Machine-learning estimates, not calculations

[estimated r2SCAN+rVV10] Pm-3m NbIr3(100) on I4/mcm SrS2(112) (remark: this method failed a lab check: work of separation): work of separation = 2.57 J/m²
[estimated r2SCAN+rVV10] rhombohedral RbHoO2(10-14)/scheelite-type CaZnF4(001): work of separation = 0.82 J/m²
[estimated r2SCAN+rVV10] P63mc GaN(10-10) on P4/mbm RbAlF4(001): work of separation = 0.25 J/m²
[estimated r2SCAN+rVV10] Pnnm CrB4(101) on P63/mmc Zr(0001): work of separation = 4.86 J/m²
[estimated r2SCAN+rVV10] cubic TiW(110) [bcc (110)]/cubic YZn(110): work of separation = 3.15 J/m²
[estimated r2SCAN+rVV10] I4/mcm Co2B(110) on P63/mmc Lu(10-11): work of separation = 4.68 J/m²
[estimated r2SCAN+rVV10] cubic SrMg(111)/monoclinic HfTe3(001): work of separation = 1.35 J/m²
[estimated r2SCAN+rVV10] orthorhombic Pd7Se4(010)/cubic ZnSe2(110) (remark: this method failed a lab check: work of separation): work of separation = 1.5 J/m²